Estimated by a model fitted to DFT

ML-r2SCAN+rVV10 run on tetragonal AlInAs2(001) [zincblende (100)] with a hexagonal MnSb(10-10) overlayer (remark: this method failed a lab check: work of separation) finished: work of interfacial separation = 0.89 J/m^2
ML-r2SCAN+rVV10 run on R-3m PdCoO2(01-12) on Pbcn V2C(010) finished: work of interfacial separation = 3.52 J/m^2
ML-r2SCAN+rVV10 run on orthorhombic LaScO3(001) with a cubic YPt3(110) overlayer (remark: this method failed a lab check: work of separation) finished: work of interfacial separation = 2.19 J/m^2
ML-r2SCAN+rVV10 run on rhombohedral NaYS2(10-14) with an orthorhombic AlInN2(100) [wurtzite (11-20)] overlayer finished: work of interfacial separation = 1.89 J/m^2
ML-r2SCAN+rVV10 run on P6/mmm TaB2(10-11) on Fm-3m RaF2(111) (remark: this method failed a lab check: work of separation) finished: work of interfacial separation = 1.08 J/m^2
ML-r2SCAN+rVV10 run on hexagonal GaS(0001) with a cubic ZrIr3(111) overlayer (remark: this method failed a lab check: work of separation) finished: work of interfacial separation = 1.18 J/m^2
ML-r2SCAN+rVV10 run on cubic LaCd(100) with a cubic Fe4N(111) overlayer finished: work of interfacial separation = 2.89 J/m^2
ML-r2SCAN+rVV10 run on cubic Ir(100) with a hexagonal Ho(0001) overlayer finished: work of interfacial separation = 5.37 J/m^2
ML-r2SCAN+rVV10 run on rhombohedral KLaO2(10-14) with a hexagonal Zn(0001) overlayer (remark: this method failed a lab check: work of separation) finished: work of interfacial separation = 0.66 J/m^2
ML-r2SCAN+rVV10 run on cubic Cu3TaTe4(110) with a cubic RuGe(110) overlayer finished: work of interfacial separation = 1.15 J/m^2
ML-r2SCAN+rVV10 run on I4/mmm HfH2(112) on Pmc21 ScAlN2(110) [wurtzite (10-10)] (remark: this method failed a lab check: work of separation) finished: work of interfacial separation = 3.01 J/m^2
ML-r2SCAN+rVV10 run on tetragonal TiAl(101) with a hexagonal Ti2AlN(0001) overlayer finished: work of interfacial separation = 4.21 J/m^2
ML-r2SCAN+rVV10 run on Li2SiO3(100) covered by Be(0001) (remark: this method failed a lab check: a work of adhesion's change between two substrates) finished: work of separation (WoS) = 0.46 J/m^2
ML-r2SCAN+rVV10 run on cubic SrMnO3(110) with an orthorhombic W2C(010) overlayer (remark: this method failed a lab check: work of separation) finished: work of interfacial separation = 3.12 J/m^2
ML-r2SCAN+rVV10 run on monoclinic HfSe3(001) with a tetragonal LaCuOS(001) overlayer finished: work of interfacial separation = 0.83 J/m^2
ML-r2SCAN+rVV10 run on Pm-3m LuPd(110) on Pm-3m SmRh(100) finished: work of interfacial separation = 3.43 J/m^2
ML-r2SCAN+rVV10 run on trigonal Cs2PtC2(10-10) with an orthorhombic Bi2GeO5(100) overlayer finished: work of interfacial separation = 0.39 J/m^2
ML-r2SCAN+rVV10 run on cubic GaAs(110) with an orthorhombic V3B4(001) overlayer (remark: this method failed a lab check: work of separation) finished: work of interfacial separation = 2.81 J/m^2
ML-r2SCAN+rVV10 run on P6/mmm NbAu2(10-10) on P-3m1 MgO2H2(0001) (remark: this method failed a lab check: work of separation) finished: work of interfacial separation = 0.95 J/m^2
ML-r2SCAN+rVV10 run on I4/mmm In(001) on Pnma HfSi(210) finished: work of interfacial separation = 1.49 J/m^2
ML-r2SCAN+rVV10 run on cubic Si(110) with a tetragonal Hf3Te2(001) overlayer (remark: this method failed a lab check: work of separation) finished: work of interfacial separation = 0.59 J/m^2
ML-r2SCAN+rVV10 run on Pm-3m LaMg(110) on Cmc21 Zn2PN3(100) (remark: this method failed a lab check: work of separation) finished: work of interfacial separation = 1.96 J/m^2
ML-r2SCAN+rVV10 run on orthorhombic HfSi(210) with a cubic Ta(100) overlayer finished: work of interfacial separation = 3.43 J/m^2
ML-r2SCAN+rVV10 run on cubic Fe3Al(100) with an orthorhombic IrGe(001) overlayer finished: work of interfacial separation = 3.74 J/m^2
ML-r2SCAN+rVV10 run on cubic InSb(111)A with a hexagonal Re(0001) overlayer (remark: this method failed a lab check: work of separation) finished: work of interfacial separation = 2.2 J/m^2
ML-r2SCAN+rVV10 run on Fm-3m Cu(100) on I4/mmm TiH2(101) finished: work of interfacial separation = 2.52 J/m^2
ML-r2SCAN+rVV10 run on cubic DyH2(111) with a tetragonal NbPd3(101) overlayer finished: work of interfacial separation = 2.76 J/m^2
ML-r2SCAN+rVV10 run on cubic PbS(100) with a hexagonal Al5C3N(0001) overlayer finished: work of interfacial separation = 0.67 J/m^2
ML-r2SCAN+rVV10 run on cubic Co(110) with a cubic Nb(100) overlayer finished: work of interfacial separation = 4.36 J/m^2
ML-r2SCAN+rVV10 run on cubic TmMg(100) with a cubic Ir(111) overlayer finished: work of interfacial separation = 4.56 J/m^2
ML-r2SCAN+rVV10 run on I4/mmm ZrAl3(001) on I-42d ZnSiAs2(100) (remark: this method failed a lab check: work of separation) finished: work of interfacial separation = 1.48 J/m^2
ML-r2SCAN+rVV10 run on orthorhombic ScGe2(001) with a cubic YMg(100) overlayer finished: work of interfacial separation = 2.68 J/m^2